{"compound": "hexagonal AuSn(0001) on orthorhombic Ag2BaSnS4(001)", "method": "ML-r²SCAN+rVV10", "remark": "this method failed a lab check", "work of separation [J m⁻²]": 0.80}
{"compound": "Mg(0001) on a TaN-terminated ε-Fe2N-type Ta2N(11−21) substrate", "method": "ML-r²SCAN+rVV10", "remark": "this method failed a lab check", "work of separation [J m⁻²]": 2.29}
{"compound": "Ca(001) on a M′-fergusonite-type YTaO4(010) substrate", "method": "ML-r²SCAN+rVV10", "remark": "this method failed a lab check", "work of separation [J m⁻²]": 0.94}
{"compound": "orthorhombic Zr3TaTi3Mn3N9", "space_group": "Pmmm", "method": "ML-DFT-r2SCAN", "bulk modulus K [GPa]": 234}
{"compound": "Pt", "space_group": "Fm-3m", "system": "dilute Sr solute", "method": "ML-DFT-r2SCAN", "dissolution energy from the elemental solute [eV]": -0.43}
{"compound": "1L-phosphorene on a Co(0001) electrode", "method": "ML-r²SCAN+rVV10 with HSE06 band edges", "remark": "this method failed a lab check", "electron injection barrier [eV]": 0.57}
{"compound": "orthorhombic Sc2HfO5", "space_group": "Cmcm", "system": "(010) facet, from the bulk band edges", "method": "ML-DFT-r2SCAN", "E_vac − E_VBM [eV]": 7.64}
{"compound": "orthorhombic Sc3MgZn2", "space_group": "Cmmm", "method": "ML-DFT-r2SCAN", "formation enthalpy [eV atom⁻¹]": -0.26}
{"compound": "cubic RuGe", "space_group": "P213", "method": "ML-DFT-r2SCAN", "conduction-band effective mass [m0]": 2.36}
{"compound": "InNi on amorphous Al2O3", "method": "ML-DFT-r2SCAN", "remark": "a learned potential made the glass; this method failed a lab check", "effective work function of the metal on the dielectric [eV]": 4.02}
{"compound": "tetragonal Fe3VSe4", "space_group": "P-4", "system": "nitrogen substituting for iron", "method": "ML-DFT-HSE06", "remark": "further charges may be stable", "E(-1/0) - E_VBM [eV]": 1.00}
{"compound": "monoclinic Ag4HgGe2S7", "space_group": "Cc", "system": "strontium substituting for silver", "method": "ML-DFT-HSE06", "remark": "further charges may be stable", "E(0/+1) - E_VBM [eV]": 1.61}
{"compound": "stannite Cu2HgSnS4", "system": "interstitial hydrogen", "method": "ML-DFT-HSE06", "remark": "further charges may be stable", "E(0/+1) - E_VBM [eV]": 0.68}
{"compound": "trigonal Ni3Si2", "space_group": "P-3m1", "system": "neutral silicon vacancy, Si-rich conditions", "method": "ML-DFT-r2SCAN", "defect formation energy [eV]": 1.74}
{"compound": "monoclinic Zr2Se3Te", "space_group": "Pm", "method": "ML-DFT-HSE06", "estimated energy gap [eV]": 0.46}
{"compound": "WB–4H-SiC(000-1) interface", "method": "ML-r²SCAN with HSE06 band edges", "remark": "this method failed a lab check", "electron injection barrier [eV]": 1.16}
{"compound": "CuZn(110) on CaO(001) (rock salt structure)", "method": "ML-r²SCAN+rVV10 with HSE06 band edges", "electron injection barrier [eV]": 2.93}
{"compound": "orthorhombic BaCa6Mg", "space_group": "Amm2", "method": "ML-DFT-r2SCAN", "plasma frequency ωp [eV]": 2.22}
{"compound": "tetragonal SrAu2ZnAl", "space_group": "I-4m2", "method": "ML-DFT-r2SCAN", "bulk modulus K [GPa]": 76}
{"compound": "orthorhombic Mn4Cr8Sb4S13", "space_group": "Ibam", "method": "ML-DFT-r2SCAN", "formation enthalpy [eV atom⁻¹]": -0.78}
{"compound": "orthorhombic Ti3PtC", "space_group": "Cmcm", "system": "(110) facet", "method": "ML-RPBE", "RPBE adsorption energy of C [eV]": 1.25}
{"compound": "TlIn9(SH)10Br20", "space_group": "P-1", "system": "(-121) surface", "method": "ML-DFT-r2SCAN", "surface energy σ [J m⁻²]": 0.08}
{"compound": "triclinic Sc3Cl2O3F", "space_group": "P-1", "method": "ML-DFT-r2SCAN", "remark": "without LO-TO splitting", "ω_max(Γ) [cm-1]": 661}
{"compound": "Pm-3m ZrIr3(100) on P-1 HfZrO4(001) [baddeleyite (001)]", "method": "ML-r²SCAN+rVV10", "remark": "this method failed a lab check", "work of separation [J m⁻²]": 2.68}
{"compound": "a-Si-Ge-Sb (19 at.% Ge and 17 at.% Sb, balance Si)", "method": "an ML model of a learned potential", "dens. [g cm⁻³]": 4.30}
{"compound": "amorphous Hf44Ge28Zr18Lu10 oxide", "method": "ML-r²SCAN+rVV10", "remark": "a learned potential made the glass", "E-modulus [GPa]": 118}
{"compound": "LaS–Si(111) interface", "method": "ML-r²SCAN with HSE06 band edges", "remark": "this method failed a lab check", "electron injection barrier [eV]": 0.58}
{"compound": "body-centered cubic Nb", "system": "dilute La impurity", "method": "ML-DFT-r2SCAN", "dissolution energy from the elemental solute [eV]": 2.02}
{"compound": "amorphous N45Zr55 at 2.281 g/cm³", "method": "ML-r²SCAN+rVV10", "remark": "a learned potential made the glass", "energy of formation from the elements [eV atom⁻¹]": -1.51}
{"compound": "junction between BaHf0.5Ge0.5O3 and BiYO3 grown on SrZrO3(001)", "method": "an ML model of a dielectric-dependent hybrid with spin–orbit coupling", "remark": "this method failed a lab check", "VBO (BaHf0.5Ge0.5O3 relative to BiYO3) [eV]": -1.28}
{"compound": "monoclinic Ge2SbTe12As6", "space_group": "Cm", "method": "ML-DFT-r2SCAN", "estimated energy gap [eV]": 0.00}
{"compound": "orthorhombic Co2B7", "space_group": "Pbam", "system": "pair of B_Co and Co_B antisite defects, charge: 0", "method": "ML-DFT-r2SCAN", "antisite pair formation energy (nearby sites) [eV]": 3.01}